Compound & Symmetry & Method & Result \\
\hline
Te7HfRh16Al8 & Fm-3m & ML-r2SCAN, quasi-harmonic to first order & average linear CTE at room temperature (r2SCAN) 11.2 10⁻⁶/K \\
BeCrAl₂ & Fm3̄m, No. 225 & ML-r2SCAN, quasi-harmonic to first order & average linear CTE at room temperature (r2SCAN) 13.7 10⁻⁶/K \\
CaRh₂ & Pmc2₁, No. 26 & ML-r2SCAN, quasi-harmonic to first order & average linear CTE at room temperature (r2SCAN) 10.6 10⁻⁶/K \\
VP₂ & R3̄m, No. 166 & ML-r²SCAN & average linear thermal expansion coefficient at room temperature 7.7 10⁻⁶/K \\
FeCu₂Si₂ & I4/mmm, No. 139 & ML-r2SCAN, quasi-harmonic to first order & average linear CTE at room temperature (r2SCAN) 12.9 10⁻⁶/K \\
Sc2Cu & I4/mcm & ML-r2SCAN+rVV10, quasi-harmonic to first order & average linear CTE at room temperature (r2SCAN) 12.0 10⁻⁶/K \\
ReAg₆Ir & P6₃/mmc, No. 194 & ML-r²SCAN & average linear thermal expansion coefficient at room temperature 15.7 10⁻⁶/K \\
Zr₅Si₂Te & P3m1, No. 156 & ML-r²SCAN & average linear thermal expansion coefficient at room temperature 8.3 10⁻⁶/K \\
LaFeC₂ & Amm2, No. 38 & ML-r²SCAN & average linear thermal expansion coefficient at room temperature 7.4 10⁻⁶/K \\
InOF & Pbcm, No. 57 & ML-r²SCAN & average linear thermal expansion coefficient at room temperature 9.6 10⁻⁶/K \\
Na₂HoLuMn₂O₈ & P1̄, No. 2 & ML-r2SCAN, quasi-harmonic to first order & average linear CTE at room temperature (r2SCAN) 10.0 10⁻⁶/K \\
Mg₃Ru₂O₉ & P1̄, No. 2 & ML-r²SCAN & average linear thermal expansion coefficient at room temperature 8.4 10⁻⁶/K \\